Surrogate-model predictions

{"formula": "Na₃Sb(0001) grown on MgPSe₃(0001)", "xc": "ML-estimated r2SCAN+rVV10", "work per unit area to separate the interface into two free surfaces [J/m2]": 0.35}
{"formula": "Ni₅Ge₃(100) grown on In(101)", "xc": "ML-estimated r2SCAN+rVV10", "work per unit area to separate the interface into two free surfaces [J/m2]": 2.4}
{"formula": "Ca(111) grown on NdZn(111)", "xc": "ML-estimated r2SCAN+rVV10", "work per unit area to separate the interface into two free surfaces [J/m2]": 1.62}
{"formula": "K₂Se₃(100) grown on InAs(110)", "xc": "ML-estimated r2SCAN+rVV10", "work per unit area to separate the interface into two free surfaces [J/m2]": 0.63}
{"formula": "TiSi(210) grown on Nb₅Si₃(100)", "xc": "ML-estimated r2SCAN+rVV10", "work per unit area to separate the interface into two free surfaces [J/m2]": 3.6}
{"formula": "NbAs₂(001) grown on Mn₂Au(001)", "xc": "ML-estimated r2SCAN+rVV10", "work per unit area to separate the interface into two free surfaces [J/m2]": 3.17}
{"formula": "BaCu₂S₂(001) grown on Li₃Sb(111)", "xc": "ML-estimated r2SCAN+rVV10", "work per unit area to separate the interface into two free surfaces [J/m2]": 1.14}
{"formula": "AuSn(0001) grown on YCo₅(0001)", "xc": "ML-estimated r2SCAN+rVV10", "work per unit area to separate the interface into two free surfaces [J/m2]": 3.12}
{"formula": "SrGa₄(103) grown on HfSi₂(001)", "xc": "ML-estimated r2SCAN+rVV10", "work per unit area to separate the interface into two free surfaces [J/m2]": 1.72}
{"formula": "Fd-3m YRh2(100) on I4/mmm Hf3Te2(001)", "xc": "ML-estimated r2SCAN+rVV10", "work per unit area to separate the interface into two free surfaces [J/m2]": 1.55}
{"formula": "Nb₃Sn(100) grown on SmSF(001)", "xc": "ML-estimated r2SCAN+rVV10", "remark": "this method failed a lab check: work of separation", "work per unit area to separate the interface into two free surfaces [J/m2]": 2.08}
{"formula": "TiIr₃(100) grown on Li₃TaO₄(001)", "xc": "ML-estimated r2SCAN+rVV10", "remark": "this method failed a lab check: work of separation", "work per unit area to separate the interface into two free surfaces [J/m2]": 1.57}
{"formula": "NbIr₃(110) grown on Mo₃Al₂C(110)", "xc": "ML-estimated r2SCAN+rVV10", "work per unit area to separate the interface into two free surfaces [J/m2]": 5.55}
{"formula": "P-3m1 Ni2In3(10-10) on P6/mmm ThIr5(11-21)", "xc": "ML-estimated r2SCAN+rVV10", "work per unit area to separate the interface into two free surfaces [J/m2]": 3.67}
{"formula": "Ni(111)/WO₂(100)", "xc": "ML-estimated r2SCAN+rVV10", "remark": "this method has passed no lab check, and failed one on pairs that react", "reversible work per unit area to separate the interface into two free surfaces [J/m2]": 2.29}
{"formula": "CuPN₂(100) grown on Bi₄Te₃(101̄4)", "xc": "ML-estimated r2SCAN+rVV10", "work per unit area to separate the interface into two free surfaces [J/m2]": 1.35}
{"formula": "AlAs(100) grown on PbS(100)", "xc": "ML-estimated r2SCAN+rVV10", "work per unit area to separate the interface into two free surfaces [J/m2]": 1.06}
{"formula": "BaPdS₂(110) grown on Li₂O(111)", "xc": "ML-estimated r2SCAN+rVV10", "work per unit area to separate the interface into two free surfaces [J/m2]": 0.46}
{"formula": "MgSc₂S₄(110) grown on CuGaS₂(110)", "xc": "ML-estimated r2SCAN+rVV10", "work per unit area to separate the interface into two free surfaces [J/m2]": 0.67}
{"formula": "PdHg(101) grown on Pr₂O₂S(0001)", "xc": "ML-estimated r2SCAN+rVV10", "remark": "this method failed a lab check: work of separation", "work per unit area to separate the interface into two free surfaces [J/m2]": 0.76}
{"formula": "Pt₂Si(101) grown on MnIr(110)", "xc": "ML-estimated r2SCAN+rVV10", "work per unit area to separate the interface into two free surfaces [J/m2]": 3.71}
{"formula": "YNi₂(100) grown on Ca₃BiN(110)", "xc": "ML-estimated r2SCAN+rVV10", "remark": "this method failed a lab check: work of separation", "work per unit area to separate the interface into two free surfaces [J/m2]": 1.82}
{"formula": "Al₃Sc(111)/N-terminated ε-TaN-structured TaN(112̄1)", "xc": "ML-estimated r2SCAN+rVV10", "remark": "this method has passed no lab check, and failed one on pairs that react", "reversible work per unit area to separate the interface into two free surfaces [J/m2]": 2.6}
{"formula": "TiW(100) [bcc (100)] grown on TiGe₂(010)", "xc": "ML-estimated r2SCAN+rVV10", "work per unit area to separate the interface into two free surfaces [J/m2]": 3.35}